Estimated by a model fitted to DFT

monoclinic HfO₂, vacancy-In pair (V_Hf–In_Hf) / estimated HSE06 (remark: shallow levels aren't counted) / (0/+1) CTL below the CBM 5.03 eV